Surrogate-model predictions

cubic MgAu(110) with a tetragonal Ta$_2$Ni(211) overlayer
functional: ML-r²SCAN+rVV10
W$_{sep}$: 3 J/m²

monoclinic alumina(100) with a hexagonal yttrium disilicide (10$\bar{1}$1) overlayer
functional: ML-r²SCAN+rVV10
remark: this method failed a lab check: work of separation
W$_{sep}$: 0.34 J/m²

I4/mmm Pa(101) on P-3m1 Rb2PtC2(10-10)
functional: ML-r²SCAN+rVV10
remark: this method failed a lab check: work of separation
W$_{sep}$: 0.98 J/m²

Nb(110) on YSi(111) (CrB structure)
functional: ML-r²SCAN+rVV10
remark: this method has passed no lab check, and failed one on pairs that react
W$_{sep}$: 2.91 J/m²

cubic trimolybdenum silicide (111) with a hexagonal nickel arsenide (10$\bar{1}$1) overlayer
functional: ML-r²SCAN+rVV10
W$_{sep}$: 3.88 J/m²

cubic trivanadium silicide (100) with a tetragonal TaRu(101) overlayer
functional: ML-r²SCAN+rVV10
W$_{sep}$: 4.68 J/m²

tetragonal hafnium oxide (001) with a cubic gold(100) overlayer
functional: ML-r²SCAN+rVV10
remark: this method failed a lab check: work of separation
W$_{sep}$: 0.66 J/m²

tetragonal strontium orthotitanate (001) with a tetragonal TaMoN(001) overlayer
functional: ML-r²SCAN+rVV10
remark: this method failed a lab check: work of separation
W$_{sep}$: 0.97 J/m²